| Compound | Method | Remark | W<sub>sep</sub> [J m⁻²] |
|---|---|---|---|
| MgF<sub>2</sub>(101) (rutile type)/Al<sub>3</sub>Sc(111) interface | ML-r²SCAN+rVV10 | this method failed a lab check | 0.55 |
| ZrC(110) (rock salt type)/CuZn(110) interface | ML-r²SCAN+rVV10 | this method failed a lab check | 3.31 |
| Cu3Au(111) on GeO2(0001) (quartz structure) | ML-r²SCAN+rVV10 | this method failed a lab check | 0.40 |
| TiN(001) (rock salt type)/Hf(0001) interface | ML-r²SCAN+rVV10 | this method failed a lab check | 3.04 |